ML estimates for possibly hypothetical materials:

Task: estimate the ML-r2SCAN result for ZnZrN [Pbcm, orthorhombic].
Answer: enthalpy of formation -1.17 eV per atom

Task: estimate the ML-r2SCAN result for plutonium monosilicide (PuSi) [Cmcm, orthorhombic] (remark: without LO-TO splitting).
Answer: highest-frequency Γ mode without LO–TO splitting 333 1/cm

Q: What does ML-r2SCAN+rVV10 give for Si3Se2S4 [P4bm] (at 300 K)?
A: The isotopically pure lattice thermal conductivity is 3.3 W/mK.

Task: estimate the ML-r2SCAN result for BeGa<sub>8</sub>Hg<sub>4</sub>Ge<sub>3</sub> [I4/mmm, tetragonal].
Answer: enthalpy of formation 0.17 eV per atom

Task: estimate the ML-r2SCAN result for the neutral point defect V<sub>Fe</sub> in Fe<sub>3</sub>Al<sub>2</sub>Ge<sub>4</sub> [Cmcm, orthorhombic] (Fe-rich).
Answer: formation energy 0.85 eV

Q: What does ML-r2SCAN give for a Sc<sub>3</sub>Si<sub>5</sub>/AlN(10-10) Schottky contact?
A: The interfacial energy γ is 1.39 J/m^2.

Task: estimate the ML-r2SCAN+rVV10 result for amorphous S63Zn34Sn3 oxide (remark: a learned potential made the glass).
Answer: ρ 3.47 g/cm³

Q: What does ML-r2SCAN+rVV10 give for the (102) surface of Be3HgTe4 [I-42m]?
A: The VBM depth below vacuum is 5.47 eV.

Task: estimate the ML-r2SCAN result for Rh and Ge on each other's sites in Rh2PdGe2 [P4/mbm] (charge: 0).
Answer: energy required to interchange two atoms on nearby lattice sites 2.00 eV

Task: estimate the ML-r2SCAN+rVV10 result for amorphous Si51Al38Ca11 oxynitride with 27% N (remark: a learned potential made the glass).
Answer: energy of formation ΔE<sub>f</sub> -2.55 eV per atom

Q: What does ML-r2SCAN with HSE06's shift give for amorphous Ga42Te37Se21 (remark: a learned potential made the glass; this method failed a lab check)?
A: The predicted E<sub>Tauc</sub> is 1.19 eV.

Q: What does ML-r2SCAN+rVV10 with HSE06 band edges give for single-layer MoSSe (S side down) supported on HfSiS (remark: this method failed a lab check)?
A: The n-type SBH is 0.48 eV.

Q: What does ML-r2SCAN give for HfTaRe<sub>2</sub> [Fm-3m, cubic]?
A: The enthalpy of formation is -0.44 eV per atom.

Task: estimate the ML-HSE06 result for Bi2 S1 Se1 Te1 [R3m, rhombohedral].
Answer: electronic part of the relative permittivity (ε<sub>el</sub>) 15.1

Q: What does ML-r2SCAN+rVV10 give for La(111) on LaPO4(010) (monazite structure) (remark: this method failed a lab check)?
A: The ideal work of separation is 0.96 J/m^2.

Q: What does ML-r2SCAN+rVV10 give for amorphous Ta72Ti22Sr6 oxide (remark: a learned potential made the glass)?
A: The energy of formation ΔE<sub>f</sub> is -3.11 eV per atom.